Approximate values from a learned model for known or invented materials (not calculations):

Formula	Symmetry	Method	Remark	Maximum zone-center phonon frequency (no LO-TO splitting) [cm^-1]
PdAu2F8	#14	ML-r²SCAN	without LO-TO splitting	604
ordered Cs0.5Li0.5Te2Se2	#6	ML-HSEsol	without LO-TO splitting	303
Ca4ZrGe3Si4O20	#2	ML-PBE0	without LO-TO splitting	1044
Tm2BeSnSe2O4	#36	ML-r2SCAN+rVV10	without LO-TO splitting	972
Mg2Al9Zn4Sn3P17	#1	ML-r2SCAN+rVV10	without LO-TO splitting	441
Sr3Al4Te8Pb	#166	ML-r2SCAN+rVV10	without LO-TO splitting	352
Ni6O11	#1	ML-r2SCAN+U	without LO-TO splitting	748
Yb2Tm3Cu3O11	#8	ML-r²SCAN	without LO-TO splitting	644
Y8HfIn3Ga8	Cmm2	ML-r²SCAN	without LO-TO splitting	225
ZnSnP2	I-42d	ML-r²SCAN	without LO-TO splitting	359
Al(TeO4)F	#15	ML-r²SCAN	without LO-TO splitting	897
AgZnCrF6	#163	ML-r2SCAN+U	without LO-TO splitting	555
Na2Sr2Ac10ThCu2S21	P-1	ML-r²SCAN	without LO-TO splitting	311
Na5Mg3Bi2O10	#1	ML-r2SCAN+U	without LO-TO splitting	578
potassium bromate	#198	ML-r²SCAN	without LO-TO splitting	826
BaSnGeTe4	Cmmm	ML-r2SCAN+rVV10	without LO-TO splitting	199